Surrogate-model predictions

[ML-estimated HSE06] rhombohedral LaAlO3, C on the La sublattice next to substitutional Ca on the Al site (remark: shallow levels aren't counted): E(-4/-5) − E_VBM = 5.09 eV